Estimates, from a fitted model

compound | ML-estimated polycrystalline Poisson's ratio
LaC is 0.30
InAu is 0.38
Zr5Pd3B is 0.33
ErCrSb3 is 0.30
orthorhombic FeTiTaO6 [#62] is 0.31
Nb2ZnMo5 is 0.31
orthorhombic TbNiCd [#63] is 0.32
Ba0.92Ni4Sb8.72Sn3.28 is 0.26
Hf3Al0.03Ga0.97CN is 0.23